compound  theory  remark  valence offset (film less substrate) [eV]
3R-CuCrO<sub>2</sub>(01-12) deposited on rhombohedral MgPdF<sub>6</sub>(0001)  ML-r2SCAN+rVV10 with HSE06 band edges  -  2.47
rhombohedral YOF(0001) deposited on cubic ScNiSb(110)  ML-r2SCAN+rVV10 with HSE06 band edges  -  -4.83
hexagonal CdSe(11-20) deposited on cubic SnTe(100)  ML-r2SCAN+rVV10 with HSE06 band edges  -  -1.62
orthorhombic LaLuO<sub>3</sub>(100) deposited on sulvanite-type Cu<sub>3</sub>TaTe<sub>4</sub>(110)  ML-r2SCAN+rVV10 with HSE06 band edges  -  -2.07
tetragonal WO<sub>3</sub>(001) deposited on rhombohedral Al<sub>2</sub>O<sub>3</sub>(01-12)  ML-r2SCAN+rVV10 with HSE06 band edges  -  -0.60
tetragonal MnO<sub>2</sub>(110) deposited on trigonal SrMg<sub>2</sub>N<sub>2</sub>(0001)  ML-r2SCAN+rVV10 with HSE06 band edges  -  -0.90
cubic CuCl(100) deposited on cubic ZnS(110)  ML-r2SCAN+rVV10 with HSE06 band edges  -  1.01
tetragonal InGaP<sub>2</sub>(001) [zincblende (100)] deposited on trigonal Pr<sub>2</sub>O<sub>2</sub>Se(01-11)  ML-r2SCAN+rVV10 with HSE06 band edges  4f levels left out  0.93
P63mc BeO(10-10) on P63/mmc MoSe2(0001)  ML-r2SCAN+rVV10 with HSE06 band edges  -  -3.12
cubic BaSe(100) deposited on hexagonal ZnO(11-20)  ML-r2SCAN+rVV10 with HSE06 band edges  -  1.13
tetragonal PbTiO<sub>3</sub>(100) deposited on trigonal CdAs<sub>2</sub>O<sub>6</sub>(10-11)  ML-r2SCAN+rVV10 with HSE06 band edges  -  2.08
ε-GaSe(0001) deposited on orthorhombic RuP<sub>2</sub>(101)  ML-r2SCAN+rVV10 with HSE06 band edges  -  -0.40
cubic RuS<sub>2</sub>(100) deposited on InAlSb<sub>2</sub>(100) (P-4m2) [zincblende (110)], lattice match 2  ML-r2SCAN+rVV10 with HSE06 band edges  -  -1.10
hexagonal WSe<sub>2</sub>(0001) deposited on cubic AlP(111)A  ML-r2SCAN+rVV10 with HSE06 band edges  -  -0.09
Fm-3m AgBr(100) on I-42d CuGaSe2(101)  ML-r2SCAN+rVV10 with HSE06 band edges  -  -0.54
cubic AlP(110) deposited on orthorhombic Zn<sub>2</sub>SnO<sub>4</sub>(100) [spinel (110)]  ML-r2SCAN+rVV10 with HSE06 band edges  -  1.53
cubic CsBr(110) deposited on monoclinic TaON(100)  ML-r2SCAN+rVV10 with HSE06 band edges  -  0.09
Fm-3m Mg2Sn(111) on I4/mmm Rb2CaH4(001)  ML-r2SCAN+rVV10 with HSE06 band edges  -  3.71
trigonal TiS<sub>2</sub>(0001) deposited on rhombohedral MgPdF<sub>6</sub>(0001)  ML-r2SCAN+rVV10 with HSE06 band edges  -  3.68
trigonal SrZn<sub>2</sub>As<sub>2</sub>(0001) deposited on rhombohedral Bi<sub>2</sub>Te<sub>2</sub>Se(0001)  ML-r2SCAN+rVV10 with HSE06 band edges  -  0.95
P3221 SiO2(10-10) on C2/c Ta2O5(111)  ML-r2SCAN+rVV10 with HSE06 band edges  -  -0.85
rhombohedral Al<sub>2</sub>O<sub>3</sub>(0001) deposited on cubic AlP(110)  ML-r2SCAN+rVV10 with HSE06 band edges  -  -2.70
K2NiF4-type Ba<sub>2</sub>ZrS<sub>4</sub>(001) deposited on rhombohedral GeSb<sub>2</sub>Te<sub>4</sub>(0001)  ML-r2SCAN+rVV10 with HSE06 band edges  -  -0.62
palmierite-type Ba<sub>3</sub>P<sub>2</sub>O<sub>8</sub>(0001) deposited on orthorhombic Bi<sub>2</sub>MoO<sub>6</sub>(120)  ML-r2SCAN+rVV10 with HSE06 band edges  -  0.12